compound & symmetry & theory & Pugh ratio (K/G) \\
\hline
TiMo$_2$O$_5$(SeO$_3$)$_2$ & P$\bar{1}$, #2 & ML-r2SCAN+rVV10 & 1.43 \\
Al6Tl4Pt25 & C2/c & ML-r2SCAN & 3.36 \\
Ag$_2$Pt$_7$ & P$\bar{3}$1m, #162 & ML-r2SCAN & 3.47 \\
MgSn$_2$GeTe$_4$ & P$\bar{1}$, #2 & ML-r2SCAN+rVV10 & 1.69 \\
C$_{16}$H$_{10}$P$_4$ & C2, #5 & ML-r2SCAN+rVV10 & 2.16 \\
BeAl2TeSe3 & P1 & ML-r2SCAN+rVV10 & 1.55 \\
RuCuZn & P4/nmm & ML-r2SCAN & 2.36 \\
LiMn3F7 & Cmcm & ML-r2SCAN+U & 2.74 \\
Ba$_2$NiTeO$_6$ & P2$_1$/c, #14 & ML-r2SCAN+U & 2.15 \\
La$_4$Ni$_2$SnGe$_4$ & C2/m, #12 & ML-r2SCAN & 1.94 \\
Ta$_2$Ga$_9$Zn & P4/mmm, #123 & ML-r2SCAN & 2.96 \\
PrCo2V2 & I4/mmm & ML-r2SCAN & 2.46 \\